Estimates, from a fitted model

compound | ML-estimated Young's modulus [gigapascals]
SnAl₃ 65
Ni₂TiZnO₂ 178
H4PrN3 71
Ti₃Cr₂Zr₂Sb₃ 156
Pr3V2N6 225
Al₄P₃ 114
AlB₂Ru₂ 311
Ba₄SiGe 30.2